# Learned estimates of DFT results (not simulated directly)

ML-DFT-PBEsol gives Sc7O2N5 (Immm) a resistivity at 300 K of 11.3 μΩ cm.
ML-r2SCAN+rVV10 predicts that Y2Ta2RuS9 (yttrium tantalum ruthenium sulfide) (R-3m) has a predicted band gap of 0.23 eV.
ML-DFT (r2SCAN) predicts that the (111) face of intermetallic ScTiNiIr (F-43m) has a work function of 3.26 eV.
ML-DFT (r2SCAN) gives the V_Cu^× defect in Cu6 Pd3 Te2 Zr1 (P-4m2) (under copper-rich conditions) a formation energy of 0.03 eV.
ML-DFT (r2SCAN) predicts that intermetallic Ca3In3Ga21Rh2 (I-4m2) has a plasma frequency of 3.61 eV.
an ML model of a dielectric-dependent hybrid with spin–orbit coupling predicts that the PbHf0.5Sn0.5O3–BaTiO3 heterointerface (substrate: LaGaO3(001)) (remark: this method failed a lab check) has a hole barrier from the first layer into the second of 0.49 eV.
ML-DFT (r2SCAN) gives amorphous Ge20As23Sb28Se29 (at.%) (remark: a learned potential made the glass) a static dielectric constant of 23.3.
ML-r2SCAN+rVV10 predicts that LiVWS4 (lithium vanadium tungsten sulfide) (Pmma) has a shear modulus of 45.0 GPa.
ML-DFT (r2SCAN) predicts that BaNi2As2 (I4/mmm) has a predicted band gap of 0.00 eV.
ML-DFT (r2SCAN) gives C1 Cl3 F2 S6 Y1 (P3m1) a predicted band gap of 2.74 eV.
ML-r2SCAN+rVV10 gives a Cu(111) contact to 1L WSSe (Se side down) a unrelaxed work of separation of 0.73 J/m².
ML-DD-RSH-CAM predicts that the Zn_Mg defect in magnesium selenate (Cmcm) (remark: further charges may be stable) has a transition level above valence band (0/-1) of 6.97 eV.
ML-DD-RSH-CAM gives the Sr_Ba defect in intermetallic Ba2MgBi2 (Cmc21) (remark: further charges may be stable) a transition level above valence band (+1/0) of 0.01 eV.
ML-hybrid DFT (HSE06) gives amorphous Ga18Te61Se21 (at.%) (remark: a learned potential made the glass) a predicted gap without tail states of 1.33 eV.
ML-r2SCAN+rVV10 gives intermetallic Na2Ni3Sn2 (P-6) a bulk modulus of 61 GPa.
ML-DFT (r2SCAN) predicts that Cu with Ba in solid solution (750 K) has a free energy of segregation to grain boundaries of -2.28 eV.
ML-hybrid DFT (HSE06) predicts that the Zn_S defect in zinc(II) sulfide (R3m) (remark: further charges may be stable) has a transition level above valence band (0/-1) of 2.93 eV.
ML-r2SCAN+rVV10 with HSE06 band edges gives P63/mmc MoSe2(0001) on an I4/mmm Na2HgO2(001) substrate a valence offset (film less substrate) of -0.29 eV.
ML-r2SCAN+rVV10 predicts that P63mc CdS(10-10) on a Fm-3m ScS(100) substrate (remark: this method failed a lab check) has a work of separation of 0.87 J/m².
ML-hybrid DFT (HSE06) gives amorphous Ge10Sb9Te67S14 (at.%) (remark: a learned potential made the glass) a predicted gap without tail states of 1.33 eV.
ML-r2SCAN+rVV10 gives amorphous As3Te77S20 (at.%) (remark: a learned potential made the glass) a Young's modulus of 18.3 GPa.
ML-DFT (r2SCAN) gives Cs2Zn2ThSeTe4 (Cmcm) an electronic permittivity by r2SCAN of 5.94.
ML-HSE06 with spin–orbit coupling gives the Hg0.3125Zn0.5625Cd0.125S–Al0.75Ga0.25As0.6875Sb0.3125 heterointerface (substrate: GaAs(001)) (remark: this method failed a lab check) an electron barrier from the first layer into the second of 0.77 eV.
ML-DFT (r2SCAN) predicts that the (102) face of Al2 Fe1 Ge1 (P4/mmm) has a surface energy of 0.91 J/m².
ML-HSE06 with spin–orbit coupling gives In0.8125Al0.1875As0.8125Sb0.1875/In0.25Al0.75As0.25Sb0.75 on In0.1875Al0.8125Sb(001) (remark: this method failed a lab check) an electron barrier from the first layer into the second of 1.07 eV.
ML-r2SCAN+D3 gives amorphous As26Sb7Te49S18 (at.%) (remark: a learned potential made the glass) a formation energy of 0.05 eV/atom.
ML-DFT (r2SCAN) gives K2 O10 P1 Pt1 Rh3 (Cmmm) a mean electron effective mass of 3.1 electron masses.
ML-DFT (r2SCAN) predicts that Na3 O6 Sb1 Sr2 (P21/m) has a bulk modulus of 78 GPa.
ML-DFT (r2SCAN) gives Cs3GaH6 (cesium gallium hydride) (Cmc21) a mean electron effective mass of 0.71 electron masses.
ML-DFT (r2SCAN) predicts that amorphous Hf90Ni10 oxide (remark: a learned potential made the glass) has a static dielectric constant of 19.2.
ML-r2SCAN+rVV10 with HSE06 band edges gives the P63/mmc Ti3Al(0001)/P42/nmc HfO2(101) contact (remark: this method failed a lab check) an electron barrier of 1.50 eV.
ML-DFT (r2SCAN) predicts that the (101) face of As1 Lu1 S4 (I41/acd) (from the bulk band edges) has an ionization potential of 6.27 eV.